| crystal | method | remark | electron barrier [eV] |
|---|---|---|---|
| cubic CoAl(110) on rhombohedral BiAlO₃(11-20) | ML-r2SCAN+rVV10 with HSE06 band edges | this method failed a lab check | 0.91 |
| Fddd TiSi2(010) on Pnma GeS(100) | ML-r2SCAN+rVV10 with HSE06 band edges | this method failed a lab check | 0.80 |
| cubic SrMg(110) on pyrochlore La₂Zr₂O₇(110) | ML-r2SCAN+rVV10 with HSE06 band edges | this method failed a lab check | 0.99 |
| bcc Ta(100) on monoclinic SrBi₂O₄(100) | ML-r2SCAN+rVV10 with HSE06 band edges | this method failed a lab check | 0.37 |
| Fm-3m NdSb(100) on P-3m1 ZrSe2(0001), fit 2 | ML-r2SCAN+rVV10 with HSE06 band edges | this method failed a lab check; 4f levels left out | 0.15 |
| C15 MgCu₂(110) on ferroelectric orthorhombic HfO₂(100) | ML-r2SCAN+rVV10 with HSE06 band edges | this method failed a lab check | 1.43 |
| bcc Nb(110) on monoclinic Ba₂Bi₂O₅(100) | ML-r2SCAN+rVV10 with HSE06 band edges | this method failed a lab check | 0.60 |
| hexagonal Be(0001) on rhombohedral RbErS₂(0001) | ML-r2SCAN+rVV10 with HSE06 band edges | this method failed a lab check; 4f levels left out | 3.05 |
| cubic RuAl(100) on cubic CaO(100) | ML-r2SCAN+rVV10 with HSE06 band edges | this method failed a lab check | 2.10 |
| hexagonal Co(0001) on monoclinic PrCuS₂(001) | ML-r2SCAN+rVV10 with HSE06 band edges | this method failed a lab check; 4f levels left out | 0.83 |
| orthorhombic Pd₃Te₂(010) on rhombohedral Al₂O₃(0001) | ML-r2SCAN+rVV10 with HSE06 band edges | this method failed a lab check | 5.15 |
| hexagonal NbSe₂(0001) on cubic SnF₃(110) | ML-r2SCAN+rVV10 with HSE06 band edges | this method failed a lab check | 1.74 |
| bcc Mo(110) on orthorhombic Sr₃P₄(010) | ML-r2SCAN+rVV10 with HSE06 band edges | this method failed a lab check | 0.54 |
| L12 NbIr₃(111) on hexagonal CdS(10-10) | ML-r2SCAN+rVV10 with HSE06 band edges | this method failed a lab check | 0.29 |
| hcp Er(10-10) on tetragonal GeO₂(101), coincidence cell 3 | ML-r2SCAN+rVV10 with HSE06 band edges | this method failed a lab check; 4f levels left out | 0.09 |
| orthorhombic ZrGe₂(010) on rock-salt MgO(100), coincidence cell 2 | ML-r2SCAN+rVV10 with HSE06 band edges | this method failed a lab check | 2.44 |